# A fitted model's guesses for real and hypothetical materials (not calculations)

[ML-r2SCAN meta-GGA] InPdSn (F-43m): bare plasma frequency ω_pl = 7.23 eV
[ML-r2SCAN meta-GGA] Cu7Cd4Ge (P-1): bare plasma frequency ω_pl = 6.11 eV
[ML-r2SCAN meta-GGA] Pa5P4 (Pnma): bare plasma frequency ω_pl = 1.68 eV
[ML-r2SCAN meta-GGA] Ti5Sb (P6/mmm): bare plasma frequency ω_pl = 2.51 eV
[ML-r2SCAN meta-GGA] PrGaFe5Co2Ni6 (I4/mmm): bare plasma frequency ω_pl = 3.77 eV
[ML-r2SCAN meta-GGA] Ti3V2Ba3 (P-62m): bare plasma frequency ω_pl = 1.79 eV
[ML-r2SCAN meta-GGA] La5AuGe2 (I4/mcm): bare plasma frequency ω_pl = 1.81 eV
[ML-r2SCAN meta-GGA] Ca3Al2Sn2Pt11 (Imm2): bare plasma frequency ω_pl = 3.30 eV
[ML-r2SCAN meta-GGA] ZnAl5Au2 (I4/mmm): bare plasma frequency ω_pl = 7.31 eV
[ML-r2SCAN meta-GGA] Ac4Hf6Sc3Al2Cu2 (I-42m): bare plasma frequency ω_pl = 1.96 eV
[ML-r2SCAN meta-GGA] Ti2SnCo2CuAl2 (P-4m2): bare plasma frequency ω_pl = 2.55 eV
[ML-r2SCAN meta-GGA] Ga16Ag9Pd8 (Pm-3m): bare plasma frequency ω_pl = 5.82 eV
[ML-r2SCAN meta-GGA] NbFRh2 (P3_1): bare plasma frequency ω_pl = 1.97 eV
[ML-r2SCAN meta-GGA] Y2Co5MnB2 (P4/mbm): bare plasma frequency ω_pl = 2.42 eV
[ML-r2SCAN meta-GGA] Sr3Gd3Ga3Ag (Cmmm): bare plasma frequency ω_pl = 1.93 eV
[ML-r2SCAN meta-GGA] ErAl3Ga2Fe3Co3 (P2/m): bare plasma frequency ω_pl = 2.69 eV